Surrogate-model predictions

GdAlO3(100) (Pnma)/Si(110) (Fd-3m) stack | ML-predicted r²SCAN+rVV10 | ideal work of separation (W_sep): 2.1 J m⁻²
P4/mbm Ta3B2(110) on Fm-3m PbSe(100) | ML-predicted r²SCAN+rVV10 (remark: this method failed a lab check: work of separation) | ideal work of separation (W_sep): 2.5 J m⁻²
NiFe2O4(100) (Imma) [spinel (110)]/CoCr2O4(110) (Fd-3m) stack | ML-predicted r²SCAN+rVV10 | ideal work of separation (W_sep): 3.9 J m⁻²
Cu15Si4(100) (I-43d)/CdTe(100) (F-43m) stack | ML-predicted r²SCAN+rVV10 (remark: this method failed a lab check: work of separation) | ideal work of separation (W_sep): 1.1 J m⁻²
CaCd2As2(0001) (P-3m1)/PbSe(111) (Fm-3m) stack | ML-predicted r²SCAN+rVV10 | ideal work of separation (W_sep): 0.6 J m⁻²
CaO(100) (Fm-3m)/SrS(100) (Fm-3m) stack | ML-predicted r²SCAN+rVV10 | ideal work of separation (W_sep): 0.5 J m⁻²
R-3c Ga2O3(01-12) on P63/mmc MoS2(0001) | ML-predicted r²SCAN+rVV10 | ideal work of separation (W_sep): 0.5 J m⁻²
Pnma Ru2Si(010) on R-3c Ti2O3(01-12) | ML-predicted r²SCAN+rVV10 | ideal work of separation (W_sep): 2.8 J m⁻²
tetragonal zirconia-structured ZrO2(001) with a CuZn(110) overlayer | ML-predicted r²SCAN+rVV10 (remark: this method failed a lab check: a work of adhesion's change between two substrates) | separation work: 0.7 J m⁻²
P42/nmc HfO2(001) on Pm-3m CsPbCl3(100) | ML-predicted r²SCAN+rVV10 | ideal work of separation (W_sep): 0.5 J m⁻²
Ta(110) (Im-3m)/Os(10-10) (P6_3/mmc) stack | ML-predicted r²SCAN+rVV10 | ideal work of separation (W_sep): 6.6 J m⁻²
F-43m TmNiSb(110) on I-42d CuGaS2(110) | ML-predicted r²SCAN+rVV10 | ideal work of separation (W_sep): 1.4 J m⁻²
Si(111) (Fd-3m)/CaZnF4(101) (I4_1/a) stack | ML-predicted r²SCAN+rVV10 | ideal work of separation (W_sep): 1.7 J m⁻²
Cmcm NiB(111) on C2/m TaTe2(20-1) | ML-predicted r²SCAN+rVV10 | ideal work of separation (W_sep): 0.7 J m⁻²
BN(110) (F-43m)/GeO2(10-11) (P3_121) stack | ML-predicted r²SCAN+rVV10 | ideal work of separation (W_sep): 1.6 J m⁻²
NaF(100) (Fm-3m)/Ca2AsI(0001) (R-3m) stack | ML-predicted r²SCAN+rVV10 | ideal work of separation (W_sep): 0.1 J m⁻²
Hf5Ge3(10-10) (P6_3/mcm)/IrO2(100) (P4_2/mnm) stack | ML-predicted r²SCAN+rVV10 | ideal work of separation (W_sep): 6 J m⁻²
Ni(111) (Fm-3m)/TaC(100) (Fm-3m) stack | ML-predicted r²SCAN+rVV10 | ideal work of separation (W_sep): 3.2 J m⁻²
Sn(110) (I4_1/amd)/TaP(001) (I4_1md) stack | ML-predicted r²SCAN+rVV10 | ideal work of separation (W_sep): 3.2 J m⁻²
Cu2GeTe3(121) (Imm2)/NbRu(110) (P4/mmm) stack | ML-predicted r²SCAN+rVV10 | ideal work of separation (W_sep): 2.7 J m⁻²
Pnma Ni2Si(101) on P63/mcm Y5Si3(0001) | ML-predicted r²SCAN+rVV10 | ideal work of separation (W_sep): 3.1 J m⁻²
Cu(110) (Fm-3m)/KPrS2(10-14) (R-3m) stack | ML-predicted r²SCAN+rVV10 (remark: this method failed a lab check: work of separation) | ideal work of separation (W_sep): 1 J m⁻²
In(101) on Ta-ended TaN(10−11) (tungsten carbide structure) | ML-predicted r²SCAN+rVV10 (remark: this method has passed no lab check, and failed one on pairs that react) | separation work: 2.8 J m⁻²
HfSiO4(110) (I4_1/amd)/RbN3(112) (I4/mcm) stack | ML-predicted r²SCAN+rVV10 | ideal work of separation (W_sep): 0.6 J m⁻²
N-terminated tungsten carbide-structured TaN(0001) with a Re(0001) overlayer | ML-predicted r²SCAN+rVV10 (remark: this method has passed no lab check, and failed one on pairs that react) | separation work: 4.6 J m⁻²
MgS(100) (Fm-3m)/GaSb(110) (F-43m) stack | ML-predicted r²SCAN+rVV10 | ideal work of separation (W_sep): 0.2 J m⁻²
Fm-3m YB12(111) on Pm-3m HoTl(110) | ML-predicted r²SCAN+rVV10 | ideal work of separation (W_sep): 3.2 J m⁻²
ReB2(10−10) with a Rh(001) overlayer | ML-predicted r²SCAN+rVV10 (remark: this method has passed no lab check, and failed one on pairs that react) | separation work: 5.6 J m⁻²
GaN(0001)B (P6_3mc)/6H SiC(0001)B stack | ML-predicted r²SCAN+rVV10 | ideal work of separation (W_sep): 4.4 J m⁻²
NiB(111) (Cmcm)/CaSnO3(010) (Pnma) stack | ML-predicted r²SCAN+rVV10 (remark: this method failed a lab check: work of separation) | ideal work of separation (W_sep): 1.8 J m⁻²
Nb(110) (Im-3m)/ScAuSn(100) (F-43m) stack | ML-predicted r²SCAN+rVV10 (remark: this method failed a lab check: work of separation) | ideal work of separation (W_sep): 2.6 J m⁻²
TbZn(111) (Pm-3m)/TiGa3(101) (I4/mmm) stack | ML-predicted r²SCAN+rVV10 | ideal work of separation (W_sep): 2.9 J m⁻²